Li₂TeO₄ (lithium tellurate) (space group Pbcn, no. 60), for T = 300 K; ML-r2SCAN; percentage contribution of tunneling to thermal conductivity 16.0
La₃Al₃SnPd₄ (space group P4bm, no. 100); ML-r2SCAN; optical reflectivity R at 633 nm 54.9 %